ML estimates (not first-principles results).

TeZnIn2Os [P21/c] was studied in ML-DFT (r2SCAN), where its bulk modulus equals 74 GPa.

Ca2PtIn6 [P-3m1, No. 164] was studied in ML-DFT (r2SCAN), where its bulk modulus equals 56 GPa.

Within ML-DFT (r2SCAN), SrPd2Au [R-3m, No. 166] is found to have a bulk modulus of 94 GPa.

Ga3IrO6 [P2_1/m, No. 11] was studied in ML-DFT (r2SCAN), where its bulk modulus equals 186 GPa.

Sc5NbN6 [C2/m, No. 12] was studied in ML-DFT (r2SCAN), where its bulk modulus equals 235 GPa.

Na4Re2O9 [P1, No. 1] was studied in ML-DFT (r2SCAN), where its bulk modulus equals 32.0 GPa.

Within ML-DFT (r2SCAN), TlCuFe2Se2S2 [I-4m2] is found to have a bulk modulus of 42.4 GPa.

Within ML-DFT (r2SCAN), BaAg2MnS4 [I222, No. 23] is found to have a bulk modulus of 44.1 GPa.

Within ML-DFT (r2SCAN), BaMg4Zn [Pmma, No. 51] is found to have a bulk modulus of 29.1 GPa.

Sm2Ir3Ge5 [Ibam, No. 72] was studied in ML-DFT (r2SCAN), where its bulk modulus equals 150 GPa.

AuV3O2 [P6_3/mmc, No. 194] was studied in ML-DFT (r2SCAN), where its bulk modulus equals 158 GPa.

Al2V3NiGe2Sb [P-42m] was studied in ML-DFT (r2SCAN), where its bulk modulus equals 125 GPa.